Crystal & Space group & Method & Estimated band gap E$_g$ [eV] \\
\hline
C$_{15}$H$_{14}$IGeO$_3$ & #2 & ML-HSE06 & 3.3 \\
SnAl$_2$MgAs$_4$ & #121 & ML-HSE06 & 1.8 \\